Machine-learning estimates, not calculations

| Compound | Theory | Work of separation W_sep [J/m^2] |
|---|---|---|
| Fd-3m HfW2(111) on Pm-3m LuMg(110) | ML-r2SCAN+rVV10 | 3.84 |
| Im-3m Cs(111) on Fm-3m Ni(111) | ML-r2SCAN+rVV10 | 0.9 |